A fitted model's guesses for known or invented materials.

* Hf$_{2}$VB$_{2}$ (hafnium vanadium boride) [P4/mbm, tetragonal], (211) surface plane: ML-r²SCAN surface formation energy 2.72 J m⁻²
* Ba$_{3}$P$_{2}$O$_{8}$(0001) with a Pb(100) overlayer: ML-r²SCAN+rVV10 with HSE06 band edges (remark: this method failed a lab check) Φ$_{Bn}$ 4.57 eV
* In0.25Ga0.75As0.25Sb0.75/In0.25Al0.5625Ga0.1875As0.25Sb0.75 on GaSb(001): ML-HSE06 + spin-orbit coupling (remark: this method failed a lab check) barrier height for holes going from the first layer to the second layer 0.26 eV
* SrZrO$_{3}$/KNbO$_{3}$ heterostructure, (001) orientation, at the in-plane lattice constant of LaScO$_{3}$: an ML model of a dielectric-dependent hybrid + spin-orbit coupling (remark: this method failed a lab check) barrier height for electrons going from the first layer to the second layer -2.49 eV
* Zn2TiSnN4 [Pmn21]: ML-r²SCAN compression modulus 164 GPa
* Tm2MgSe4 [Fd-3m]: ML-r²SCAN and r²SCAN+rVV10 static k value 12.1
* ScS(100) grown on Zn$_{2}$SnO$_{4}$(010) [spinel (110)], fit 2: ML-r²SCAN+rVV10 (remark: this method failed a lab check) work of separation W$_{sep}$ 2.94 J m⁻²
* amorphous Si69B31 oxynitride with 40% N: ML-r²SCAN+rVV10 (remark: a learned potential made the glass) dens. 2.38 g cm⁻³
* InAlSb (In content 6.25%)/In$_{0.875}$Ga$_{0.125}$As$_{0.875}$Sb$_{0.125}$ heterostructure, (110) orientation, at the in-plane lattice constant of AlSb: ML-HSE06 + spin-orbit coupling (remark: this method failed a lab check) barrier height for electrons going from the first layer to the second layer -1.53 eV
* amorphous aluminum-zirconium-hydrogen (43 at.% Al, 24 at.% Zr and 33 at.% H, 2.046 g/cm3): ML-r²SCAN+rVV10 (remark: a learned potential made the glass) formation energy -0.26 eV per atom
* ordered Hf$_{0.5}$Ti$_{2.5}$BeO$_{7}$ [Cmc2$_{1}$, orthorhombic]: ML-r²SCAN+U predicted electronic band gap 3.01 eV
* silver iridium aluminum telluride AgIrAl2Te4 [No. 82]: ML-HSE ε$_{∞}$ 9.6
* SrMgV$_{2}$O$_{7}$ (strontium magnesium vanadium oxide) [Pnma, orthorhombic]: ML-r²SCAN CBM effective mass 7.8 mₑ
* amorphous silicon-antimony-sulfur (30 at.% Si, 14 at.% Sb and 56 at.% S): ML-r²SCAN+D3 (remark: a learned potential made the glass) predicted band gap (tail states excluded) 2.21 eV
* NiTe$_{2}$–MoSSe monolayer (Se side down) interface: ML-r²SCAN+rVV10 energy per unit area to separate the interface into unrelaxed slabs 0.30 J m⁻²
* LaZnGa$_{3}$As$_{4}$O [P3m1, trigonal]: ML-GGA-PBEsol predicted electronic band gap 0.34 eV
* Si(100) with a TiOs overlayer: ML-r²SCAN with HSE06 band edges (remark: this method failed a lab check) Φ$_{Bn}$ 0.33 eV
* SrHo2PtO5 [P4/mbm], Sr on Pt's site: ML-r²SCAN with HSE06 band edges (remark: further charges may be stable; 4f levels left out) ε(0/-) − E$_{v}$ 3.15 eV
* a-SiO$_{2}$/a-HfO$_{2}$ interface with AlO_x interlayer (Al dose 10.9×10¹⁴ cm⁻²): ML-r²SCAN (remark: a learned potential made the glass; this method failed a lab check; the HfO2 is largely crystalline) V$_{th}$ shift 0.200 V
* C7H10Al3FTeO12P3 [P-1], P vacancy: ML-DD-RSH-CAM (remark: further charges may be stable) ε(+/0) − E$_{v}$ 3.20 eV
* SnSiS$_{3}$ [P2$_{1}$/c, monoclinic]: ML-r²SCAN+rVV10 hole effective mass 1.01 mₑ
* MgAu$_{2}$GeSe$_{4}$ [P1, triclinic]: ML-r²SCAN predicted electronic band gap 1.40 eV
* Si/Si$_{0.5}$Ge$_{0.375}$Sn$_{0.125}$ heterostructure, (001) orientation, at the in-plane lattice constant of Ge: ML-HSE06 + spin-orbit coupling (remark: this method failed a lab check) barrier height for holes going from the first layer to the second layer -0.30 eV
* Ti$_{0.9}$Hf$_{0.1}$O$_{2}$/SiGe insulator-semiconductor interface: ML-r²SCAN with hybrid band edges (remark: a learned potential made the glass; this method failed a lab check) conduction band discontinuity (barrier for electrons) 0.51 eV
* InP/InAlAs (In content 93.75%) heterostructure, (110) orientation, at the in-plane lattice constant of In$_{0.1875}$Ga$_{0.8125}$Sb: ML-HSE06 + spin-orbit coupling (remark: this method failed a lab check) barrier height for electrons going from the first layer to the second layer -0.21 eV
* BaCo2Si2 [I4/mmm]: ML-GGA-PBEsol electrical resistivity at 300 K 19.2 micro-ohm cm
* Si(111) with a Pd overlayer, with Zr segregated at the interface: ML-r²SCAN interfacial energy σ -3.56 J m⁻²
* K$_{9}$H$_{2}$BrO$_{3}$ [P2$_{1}$/m, monoclinic]: ML-r²SCAN+rVV10 hole effective mass 18.5 mₑ
* amorphous Si-Ta-Sc-O (cation ratio Si:Ta:Sc = 48:28:24): ML-HSE (remark: a learned potential made the glass) predicted E$_{gap}$ (incl. tail states) 5.18 eV
* KTaO$_{3}$/PbHf$_{0.25}$Sn$_{0.75}$O$_{3}$ heterostructure, (001) orientation, at the in-plane lattice constant of PbTiO$_{3}$: an ML model of a dielectric-dependent hybrid + spin-orbit coupling (remark: this method failed a lab check) barrier height for electrons going from the first layer to the second layer 0.37 eV
* Mg$_{5}$As$_{2}$OS [Cmc2$_{1}$, orthorhombic]: ML-r²SCAN CBM effective mass 0.249 mₑ
* Mg3(AsO4)2 [P21/c]: ML-r²SCAN (remark: without LO-TO splitting) maximum zone-center phonon frequency (no LO-TO splitting) 911 1/cm